Estimates for ideal, clean interfaces

When P4₂/mnm Ti₂N(210)/Fm-3m Fe₃Al(100) is calculated with surrogate r2SCAN+rVV10, the ideal work of separation is 4.33 J m-2.
We ran surrogate r2SCAN+rVV10 on C2/m TaTe₂(20-1)/P6₃/mmc Ti₂GaC(0001) and found that its ideal work of separation is 2.29 J m-2.
We ran surrogate r2SCAN+rVV10 on I4/mmm MoSi2(110) on Fm-3m Co(111) and found that its ideal work of separation is 4.23 J m-2.
When P2₁/c Ag₂SiS₃(001)/Fm-3m PbS(100) is calculated with surrogate r2SCAN+rVV10, the ideal work of separation is 0.43 J m-2.